Crystal; Symmetry; Theory; Static dielectric constant κ
DyP5; P21/m; ML-DFT-r2SCAN; 13.7
Mg3MoS6 (magnesium molybdenum sulfide); I41/acd, tetragonal; ML-DFT-HSE06; 13.3
C12H10Dy2O16; P-1, triclinic; ML-DFT-r2SCAN; 5.78
AgMgInSe3; C222; ML-r2SCAN and r2SCAN+rVV10; 9.0
SrLu2CeSe6 (strontium lutetium cerium selenide); P-31m, trigonal; ML-DFT-r2SCAN; 15.2
ScMnAuSe3 (scandium manganese gold selenide); R3m, rhombohedral; ML-HSEsol; 14.3
PrBi2AuO4; P4/mmm; ML-r2SCAN+rVV10; 26.7
SnSe (tin selenide); Pnma, orthorhombic; ML-r2SCAN and r2SCAN+rVV10; 30.8